Estimates, from a fitted model

Table. ML-estimated static dielectric constant.
Li1.8Na4.2Mg2C4SO16 | 7.0
BaI0.97Br0.03F | 8.7
Ni2Rb3F7 (space group I4/mmm) | 5.7
W3Hg6Mg3S2O24 | 12.6
Na0.91Ag1.09MoO4 | 8.3
ZnBa3S4 | 12.5
TaTiGaO6 | 35.8
Ba5Sb4O15 | 17.4
MgBrF | 6.2
Bi0.98In0.02I3 | 9.2
Rb2BaV0.05Cr1.95O8 (space group R-3m) | 9.8
LiBrO3 | 6.6
Lu2Se3 (lutetium sesquiselenide) | 13.8
Y3EuSr4O10 | 17.7
ErTi0.9Hf0.1TaO6 | 27.2
TiSiO4 (titanium orthosilicate) | 11.9